Crystal  Symmetry  Case  Method  Remark  Result
Ag2Ga2SeS3  C2  As_Se defect  an ML model of the study of a defect (r²SCAN, against HSE06's band edges)  further charges may be stable  defect formation energy at mid-gap under the most favorable growth conditions 0.90 eV
As2Se2O  C2/m  Ar_i defect  an ML model of the study of a defect (r²SCAN+rVV10, against HSE06's band edges)  further charges may be stable  defect formation energy at mid-gap under the most favorable growth conditions 2.81 eV
tetragonal CoGa3(100)/rhombohedral Ba3As2O8(01-15), lattice match 2  -  -  ML-r²SCAN+rVV10  this method failed a lab check  work of interfacial separation 0.93 J m⁻²
CuInSiS4  I-4  -  ML-r2SCAN  -  isotope-pure κph at T = 300 K, averaged over directions (BTE, r2SCAN) 7.6 W/(m·K)
SrAuSbTe3  P21/m  V_Sr defect, growth conditions most conducive to defect formation  ML-r²SCAN+rVV10 with HSE06 band edges  further charges may be stable  E_form (EF at midgap) 0.22 eV
Ta2AlCo  P63/mmc  -  ML-PBEsol  -  bulk modulus 196 GPa
BiAsS3  Pnma  (100) surface plane  an ML model of the study of adsorption in HSE06 (starting from r²SCAN's structures)  -  HSE06 adsorption energy of CO -0.01 eV
P-6m2 WN(0001) on R-3c AlF3(01-12)  -  -  ML-r²SCAN+rVV10 with HSE06 band edges  this method failed a lab check  barrier height ΦBn 3.60 eV
Rb8Lu7ScC16O48  P21/c  -  ML-HSE06  -  estimated band-gap energy 6.41 eV
Ca3Au2Sn3  Cmcm  (021) surface plane  ML-r2SCAN  -  workfunction 3.11 eV
NaGeB6  Cmcm  -  ML-r2SCAN  -  estimated band-gap energy 2.42 eV
CuPtS2  C2/m  neutral V_Pt defect, Pt-rich regime  ML-r2SCAN  -  energy of formation 1.53 eV
Fe12GeCd8Te3  P4mm  (001) surface  ML-RPBE  -  RPBE-calculated oxygen adsorption energy ΔE_O* 1.16 eV
orthorhombic Ni3B(001)/rhombohedral Bi2Se3(0001)  -  -  ML-r²SCAN+rVV10  this method failed a lab check  work of interfacial separation 1.79 J m⁻²
SrTe6O13  R-3  -  ML-r2SCAN  -  static dielectric constant 29.4
BaY2ZrTe6  P-31m  -  ML-r²SCAN+rVV10  -  isotope-pure κph at T = 300 K, averaged over directions (BTE, r2SCAN) 1.55 W/(m·K)
tetragonal ZnGeAs2(110)/tetragonal Cu2CdSnTe4(001)  -  -  ML-r²SCAN+rVV10  this method failed a lab check  work of interfacial separation 0.42 J m⁻²
CrW on amorphous SiO2  -  -  ML-r2SCAN  a learned potential made the glass; this method failed a lab check  WF_eff 4.13 eV
PbTiO3/CaZrO3 on NaTa0.5Sb0.5O3(001)  -  -  an ML model of a dielectric-dependent hybrid with spin–orbit coupling  this method failed a lab check  conduction-band offset (CaZrO3 minus PbTiO3) 2.32 eV
Eu3Ag2  R-3  -  ML-r2SCAN  -  intraband plasma frequency 1.91 eV
KAlSe2  C2/c  (010) surface plane  ML-r2SCAN  -  E_vac − E_VBM 4.83 eV
Bi2AlGaO6  P21/c  -  ML-r2SCAN  -  modulus of rigidity (G) 89 GPa
Na2Pt2Ge  C2/c  (110) surface plane  ML-r²SCAN+rVV10  -  workfunction 2.75 eV
Pd4CrMnInZn  R3m  (11-23) surface plane  ML-r2SCAN  -  surface energy γ 1.49 J m⁻²